* cubic NbNi3 [Pm-3m], Ni/Nb site exchange, charge: 0: ML-DFT (r2SCAN) energy to exchange two nearby atoms 1.1 eV
* monoclinic Ca2F11Fe2 [C2/c], Fe/Ca site exchange, charge: 0: ML-r²SCAN+U energy to exchange two nearby atoms 1.8 eV
* orthorhombic AsGe4Ti5 [Immm], Ge/As site exchange, charge: 0: ML-DFT (r2SCAN) energy to exchange two nearby atoms 0.1 eV
* orthorhombic Fe2Ge [Pnma], Fe/Ge site exchange, charge: 0: ML-DFT (r2SCAN) energy to exchange two nearby atoms 1.2 eV
* cubic InYZn2 [Fm-3m], In/Zn site exchange, charge: 0: ML-DFT (r2SCAN) energy to exchange two nearby atoms 0.4 eV
* hexagonal Co4LaNi [P-6m2], Ni/Co site exchange, charge: 0: ML-DFT (r2SCAN) energy to exchange two nearby atoms -0.1 eV
* SnSiS4 [I-4], Sn and Si on each other's sites, charge: 0: ML-DFT (r2SCAN) energy to exchange two nearby atoms 0.8 eV
* tetragonal TbZn12 [I4/mmm], Zn/Tb site exchange, charge: 0: ML-DFT (r2SCAN) energy to exchange two nearby atoms 2.8 eV
* orthorhombic BLaMg [Cmcm], B/La site exchange, charge: 0: ML-DFT (r2SCAN) energy to exchange two nearby atoms 4.8 eV
* Bi3O2Au3 [I4/mmm], O and Au on each other's sites, charge: 0: ML-r²SCAN+rVV10 energy to exchange two nearby atoms 1.6 eV
* orthorhombic Ca3Ga7Zn4 [Immm], Ca/Ga site exchange, charge: 0: ML-DFT (r2SCAN) energy to exchange two nearby atoms 1.9 eV
* MgSiP2 [I-42d], Mg and Si on each other's sites, charge: 0: ML-DFT (r2SCAN) energy to exchange two nearby atoms 2.0 eV
* hexagonal PdZr2 [P63/mmc], Pd/Zr site exchange, charge: 0: ML-DFT (r2SCAN) energy to exchange two nearby atoms 1.4 eV
* tetragonal IrPt3 [P4/mmm], Ir/Pt site exchange, charge: 0: ML-DFT (r2SCAN) energy to exchange two nearby atoms 0.1 eV
* cubic strontium nickel tungstate (Sr2NiWO6) [Fm-3m], Ni/W site exchange, charge: 0: ML-r²SCAN+U energy to exchange two nearby atoms 3.6 eV
* cubic GaIrRuSc [F-43m], Sc/Ru site exchange, charge: 0: ML-DFT (r2SCAN) energy to exchange two nearby atoms 1.1 eV
* monoclinic NbO8Zr3 [Cm], Nb/Zr site exchange, charge: 0: ML-r²SCAN+U energy to exchange two nearby atoms -0.4 eV
* ScPd2Ga [Fm-3m], Ga and Pd on each other's sites, charge: 0: ML-DFT (r2SCAN) energy to exchange two nearby atoms 1.2 eV
* trigonal C11H7NO2 [P3], H/C site exchange, charge: 0: ML-DFT (r2SCAN) energy to exchange two nearby atoms 0.8 eV
* tetragonal AuPt3 [I4/mcm], Au/Pt site exchange, charge: 0: ML-DFT (r2SCAN) energy to exchange two nearby atoms 0.2 eV
* orthorhombic Ag6Dy3Sn5 [Immm], Dy/Sn site exchange, charge: 0: ML-r²SCAN+rVV10 energy to exchange two nearby atoms 1.8 eV
* monoclinic silver arsenate (Ag3AsO4) [C2/c], Ag/As site exchange, charge: 0: ML-DFT (r2SCAN) energy to exchange two nearby atoms 4.9 eV
* Ca2Co5Si4 [Fmmm], Si and Co on each other's sites, charge: 0: ML-DFT (r2SCAN) energy to exchange two nearby atoms 1.8 eV
* hexagonal Fe3Mg5O12 [P-62m], Mg/Fe site exchange, charge: 0: ML-DFT (r2SCAN) energy to exchange two nearby atoms 0.7 eV
* orthorhombic Co5Ge4Sc10Sn6 [Immm], Co/Sn site exchange, charge: 0: ML-DFT (r2SCAN) energy to exchange two nearby atoms 1.7 eV
* CaScGa [Pnma], Ca and Ga on each other's sites, charge: 0: ML-DFT (r2SCAN) energy to exchange two nearby atoms 3.1 eV
* tetragonal SbSiW [P4/nmm], Sb/Si site exchange, charge: 0: ML-DFT (r2SCAN) energy to exchange two nearby atoms 1.2 eV
* monoclinic Ba6BiPSb2 [P21/c], P/Bi site exchange, charge: 0: ML-DFT (r2SCAN) energy to exchange two nearby atoms 0.1 eV
* Ru2IrO7 [Pnma], Ru and Ir on each other's sites, charge: 0: ML-DFT (r2SCAN) energy to exchange two nearby atoms 0.1 eV
* tetragonal Ru3V2Zn [P4/mmm], V/Zn site exchange, charge: 0: ML-DFT (r2SCAN) energy to exchange two nearby atoms 0.1 eV
* monoclinic C3Nb2Ta2 [C2/m], C/Nb site exchange, charge: 0: ML-DFT (r2SCAN) energy to exchange two nearby atoms 11.2 eV
* tetragonal GeLaNb [I4/mmm], La/Nb site exchange, charge: 0: ML-DFT (r2SCAN) energy to exchange two nearby atoms 2.3 eV